Calculated results with some random noise added

wurtzite GaN, interstitial N neighboring interstitial N by approximate DFT-HSE06 -> binding energy for neutral defects (positive = bound) 2.14 eV
α-Al2O3 [No. 167], substitutional Ga on the Al site neighboring substitutional Ga on the Al site by approximate DFT-HSE06 -> binding energy for Fermi level at the valence band maximum (positive = bound) 0.04 eV
monoclinic HfO2, substitutional Lu on the Hf site neighboring substitutional La on the Hf site by approximate DFT-HSE06 (remark: the host may rearrange around La_Hf–Lu_Hf(+1); the host may rearrange around La_Hf–Lu_Hf(0)) -> (+/0) donor level below the conduction band 5.62 eV
monoclinic ZrO2 [No. 14], substitutional Ge on the Zr site neighboring substitutional C on the O site by approximate DFT-HSE06 (remark: the host may rearrange around C_O–Ge_Zr(+6); C_O–Ge_Zr(+6) may not be converged; C_O(+6) may not be converged) -> binding energy for C_O^{6+} + Ge_Zr^{0} ⇌ (C_O-Ge_Zr)^{6+} (positive = bound) 0.77 eV
β-Ga2O3 [C2/m], Li on Ga's site next to Li on Ga's site by approximate DFT-HSE06 (remark: the host may rearrange around Li_Ga–Li_Ga(+1)) -> (+/0) donor level above the valence band 1.39 eV
BN [No. 216], B vacancy neighboring substitutional Si on the B site by approximate DFT-HSE06 -> (-/2-) double acceptor level above the valence band 3.53 eV
4H-SiC, interstitial O neighboring substitutional F on the C site by approximate DFT-HSE06 -> binding energy for neutral defects (positive = bound) 5.03 eV
diamond cubic Si, interstitial C neighboring a Ge substitutional by approximate DFT-HSE06 -> binding energy for Fermi level in the middle of the gap (positive = bound) 0.38 eV